However they are worded, all statements below give machine-learned estimates of the named method's results, not calculations or measurements. Some random noise has been added.

The ML-r²SCAN number for the interfacial segregation energy (energy at the preferred interface site, taking the semiconductor interior as zero) of BaGe₆ on Si(001) with one Fe atom in an interstitial position at the interface (remark: an idealized interface) is about -2.02 eV.
Entry for a substitutional N atom sitting between the Ru (hcp) film and the SiGe(001) surface (remark: an idealized interface): ML-r²SCAN segregation energy (final minus initial energy as the dopant leaves the semiconductor interior for the best interface site) = -1.3 eV.
For the H_i defect at the plane of contact between amorphous Al₂Ti₂O₇ and Si(001) (remark: an idealized interface; a learned potential made the glass), the ML-r²SCAN segregation energy is -0.61 eV.
As for the amorphous Al₂Ti₂O₇/Si(001) heterointerface hosting an extra F atom between lattice sites (remark: an idealized interface; a learned potential made the glass), the segregation energy per atom (most stable interface position minus a position inside the semiconductor) with ML-r²SCAN comes out at -1.6 eV.
The predicted segregation energy per dopant atom for Se substituting for Si at the interface of Si(001) with an overlayer of Zr₃In (relaxed from COD 1539279) (remark: an idealized interface), using ML-r²SCAN, is about -3.4 eV.
For the best-site segregation energy (interface minus semiconductor interior) of the TaNi₂/Ge(111) heterointerface hosting the Ti interstitial (remark: an idealized interface), ML-r²SCAN yields -2.77 eV.
The entry for an interstitial Na atom at the buried interface of AuAl₂-covered Si(001) (remark: an idealized interface) records the ML-r²SCAN best-site segregation energy (interface minus semiconductor interior) as -0.6 eV.
Evaluating the segregation energy (dopant energy at the best interface site minus that inside the semiconductor) for an interface between amorphous Sc₀.₆La₀.₄O₁.₅ and Si(001) containing the N-on-Si substitution (remark: an idealized interface; a learned potential made the glass) with ML-r²SCAN gives about -1.5 eV.
